A fitted model's guesses for possibly hypothetical materials

With ML-hybrid DFT (HSE06), we obtain for CaCuAs2O7(001) in P21/c (from the bulk band edges) an ionization potential of 8.56 eV.
Calculations on the Sc5Si3(0001)/NaYS2(0001) interface with ML-r2SCAN+rVV10 (remark: this method failed a lab check) yield a work of separation of 1.17 J/m².
Calculations on La3IrC4 in C2/m with ML-DFT (r2SCAN) yield a predicted band gap of 0.00 eV.
With ML-DFT (r2SCAN), we obtain for Ti5Pt(100) in Cmmm a work function of 4.17 eV.
Calculations on a missing Se atom (v_Se) in CSeS in P21/c with ML-r2SCAN+rVV10 with HSE06 band edges (remark: further charges may be stable) yield a transition level above valence band (0/-1) of 2.11 eV.
With ML-r2SCAN+rVV10, we obtain for non-crystalline Ga0.67Sb0.33 (remark: a learned potential made the glass) a Young's modulus of 55 GPa.
With ML-DFT (r2SCAN), we obtain for K2Tl5Ag3Mg2Hg2S14(100) in C222 an ionization potential of 5.54 eV.
With ML-DFT (r2SCAN), we obtain for Hf3Si5 in Cmcm a plasma frequency of 3.46 eV.
Calculations on the (001) surface of SrBiS2F in P4/nmm (from the bulk band edges) with ML-r2SCAN+rVV10 yield an ionization potential of 5.38 eV.
With ML-HSE06 + spin-orbit coupling, we obtain for HgSe/In0.3125Al0.3125Ga0.375As on InP(001) (remark: this method failed a lab check) an electron barrier from the first layer into the second of 1.07 eV.
Calculations on an AlGaSb (Al content 56.25%)/Al0.875Ga0.125As0.25P0.75 heterostructure grown on Al0.5625Ga0.4375Sb(001) with ML-HSE06 + spin-orbit coupling (remark: this method failed a lab check) yield a hole barrier from the first layer into the second of 0.55 eV.
With ML-DFT-PBEsol, we obtain for the (310) surface of LiIn2Si2N5 in Cmc21 an ionization potential of 4.91 eV.